Within ML-r2SCAN, orthorhombic Sc6PdPt5 (Cmmm, No. 65) is found to have an Im(ε) at 633 nm of 6.9. tetragonal BaAu2Ge (P4/nmm, No. 129) was studied in ML-r2SCAN, where its Im(ε) at 633 nm equals 14.6. Within ML-r2SCAN, hexagonal FeNb3S6 (P6322, No. 182) is found to have an Im(ε) at 633 nm of 6.1. Within ML-r2SCAN, Bi5Se4 (P21/c) is found to have an Im(ε) at 633 nm of 21.0.